formula; symmetry; system; theory; remark; result
RbGe₂Br₅; P3̄; -; ML-r²SCAN; -; electronic contribution to the dielectric constant from r2SCAN 4.21
cubic La₂O₃(110)/monoclinic Te₂O₅(001) heterojunction; -; -; ML-r2SCAN+rVV10 with HSE06 band edges; -; valence band offset Ev(La₂O₃) − Ev(Te₂O₅) 0.96 eV
(110)-oriented W₄N₃ surface; Imm2; -; ML-r²SCAN; -; WF 4.72 eV
GaGeAsTeSe glass (atomic ratio Ga:Ge:As:Te:Se = 11:39:21:21:8); -; -; an ML model of a learned potential; -; specific mass 5.05 g cm⁻³
ordered CsFeSn₀.₁₂₅Si₁.₈₇₅O₆; P1; -; ML-r²SCAN; -; effective mass of electrons 48 m0
Zn₂CuNiGePd₆; Pnma; neutral Zn vacancy, at the Zn-rich extreme; ML-r²SCAN; -; energy of formation 1.93 eV
LiFe₃O₄; R3; -; ML-r2SCAN+U; -; hole effective mass mh* 12.7 m0
elpasolite Rb₂KYF₆; Fm3̄m; -; ML-r²SCAN; -; effective mass of electrons 0.53 m0
interface between crystalline V₃Nb and a-HfO₂; -; -; ML-r²SCAN; "a learned potential made the glass; this method failed a lab check"; effective workfunction Φ_eff 3.75 eV
BaGa10O16; Cm; (11-1) surface; ML-r²SCAN; -; surface energy per unit area 1.23 J m⁻²
K2Sc3Te6; Pna21; -; ML-r²SCAN; -; room-temperature resistivity 92 μΩ cm
CrPt₃/Ge(110) Schottky contact; -; -; ML-r²SCAN; -; specific interface energy γi -0.19 J m⁻²
KBH3; C2/m; -; ML-r²SCAN; -; E_form -0.35 eV atom⁻¹
Hf–La–Al–O–N glass (15.7 at.% Hf, 14 at.% La, 12.7 at.% Al, 30 at.% O and 27.7 at.% N); -; -; ML-r²SCAN; a learned potential made the glass; static dielectric constant 20.8
Ir₄Zn₃Al; Im3̄m; -; ML-r²SCAN; -; plasma frequency ωp 7.27 eV
Cd(0001)/LaOBr(001) (matlockite type); -; -; ML-r2SCAN+rVV10; this method failed a lab check; interfacial work of separation 0.27 J m⁻²